crystal, space group, functional, ρ(300 K) [μΩ-cm]
Fe₁₂CoP₃, "Pm3̄m, No. 221", ML-DFT (PBEsol), 45.2
BaYZn₆Ag₇Rh, "P4̄m2, No. 115", ML-DFT (PBEsol), 25.2
Nb₂CH, "P3m1, No. 156", ML-r2SCAN meta-GGA, 13.9
PrAgGe3, P3m1, ML-r2SCAN meta-GGA, 49
Cu₆Ag₄Te₅Pd₁₅Au₁₀, "I4/mmm, No. 139", ML-r2SCAN meta-GGA, 16.1
TbFe₃CuB, "P6/mmm, No. 191", ML-r2SCAN meta-GGA, 42.7
LaB2C, Pbam, ML-DFT (PBEsol), 39.5
BiSr3Te2, R-3m, ML-r2SCAN meta-GGA, 69
MnGa, "Pm3̄m, No. 221", ML-r2SCAN meta-GGA, 17.5
ScTiMn5Ru3, P-42m, ML-r2SCAN meta-GGA, 66
LaPt4Sn12, Im-3, ML-r2SCAN meta-GGA, 81
InAl₂Ge₂, "P3̄m1, No. 164", ML-r2SCAN meta-GGA, 23.9